Surrogate-model predictions

Calculations on orthorhombic Ag3Sn(100) covered by WC-type zirconium monotelluride (11-20) with ML-r2SCAN+rVV10 yield a work of separation of 1.31 J/m².
Calculations on cubic potassium hexachloroplatinate (111) covered by zircon-type hafnium silicate (100) with ML-r2SCAN+rVV10 yield a work of separation of 0.58 J/m².
Calculations on antiperovskite Ti3AlN(100) covered by tetragonal titanium aluminide (110) with ML-r2SCAN+rVV10 yield a work of separation of 4.2 J/m².
With ML-r2SCAN+rVV10, we obtain for P21/c Ag2SiS3(10-1) on F-43m BP(111)B a work of separation of 0.92 J/m².
Calculations on cubic cesium hexafluorogermanate (110) covered by tetragonal Cu2CdSiTe4(001) with ML-r2SCAN+rVV10 yield a work of separation of 0.19 J/m².
With ML-r2SCAN+rVV10, we obtain for I4/mmm Hf3Te2(001) on P213 PdGa(100) a work of separation of 0.73 J/m².
Calculations on rhombohedral Bi3Se4(0001) covered by cubic dysprosium dihydride (111) with ML-r2SCAN+rVV10 yield a work of separation of 1.27 J/m².
With ML-r2SCAN+rVV10, we obtain for Fd-3m YIr2(110) on P63/mmc Sr(0001) a work of separation of 2.66 J/m².
With ML-r2SCAN+rVV10, we obtain for Fdd2 Y3Ge5(001) on P-6m2 WN(0001) a work of separation of 3.76 J/m².
With ML-r2SCAN+rVV10, we obtain for P41212 SiO2(101) on Pbcm PbO(100) a work of separation of 0.88 J/m².
With ML-r2SCAN+rVV10, we obtain for Pm-3m AuZn(100) on P4/mbm Ta3B2(100) a work of separation of 3.8 J/m².
With ML-r2SCAN+rVV10, we obtain for orthorhombic Pt2Ge3(100) covered by titanium disilicide (021) [Cmcm] a work of separation of 2.82 J/m².